Surrogate-model predictions

compound & symmetry & case & functional & remark & result \\
\hline
3C-GaP & - & single Ba atom replacing Ga with H at an interstitial site as its nearest neighbour & surrogate HSE06 & - & neutral binding energy 2.32 eV \\
3C-SiC & - & Co interstitial in the +1 charge state & ML-r2SCAN & - & energy barrier for diffusion (excluding formation) 2.46 eV \\
diamond & - & Ga on C's site next to Sb on C's site & surrogate HSE06 & shallow levels aren't counted & location of ε(+1/0) above the valence band edge 1.53 eV \\
wurtzite AlN & P63mc & complex of silicon in place of one aluminum atom and interstitial oxygen & estimated HSE06 & shallow levels aren't counted & transition level above valence band (+1/-1) 2.64 eV \\
β-Ga2O3 & - & interstitial Cr atom [+1] & ML-estimated r2SCAN & - & diffusion barrier 0.34 eV \\
2H-WSe2 & P63/mmc & complex of the W_i defect and the Ti-on-W substitution at nearest-neighbour separation & ML-HSE06 & - & binding energy with the Fermi level at the conduction band's bottom 1.1 eV \\
diamond cubic Si & - & Nb on Si's site next to interstitial Cr & ML-predicted HSE06 & shallow levels aren't counted & +1/0 level, VBM-referenced 1.13 eV \\
bixbyite In2O3 & - & interstitial Ni directly beside an extra Na atom between lattice sites & ML-estimated HSE06 & - & binding energy (positive if they attract) (between neutral defects) 0.13 eV \\